Within ML-r2SCAN+rVV10 with HSE06 band edges, Zr on Sn's site in SnZrO3 [Pnma] (remark: further charges may be stable) is found to have a (+/0) charge transition level above the VBM of 2.40 eV. A native O interstitial (Oᵢ) in BaZn(CO₃)₂ [R3] was studied in ML-DFT-HSE06 (remark: further charges may be stable), where its (+/0) charge transition level above the VBM equals 0.52 eV.